# A fitted model's guesses

Formula  Functional  Remark  Work of separation with slabs frozen at the interface geometry [J/m^2]
crystalline MoVN2 gate on Al2O3  ML-r²SCAN  a learned potential made the glass  1.38